Er3F8Sb4 (Fm-3m) was studied in ML-DFT (r2SCAN), where its bulk modulus equals 78 GPa.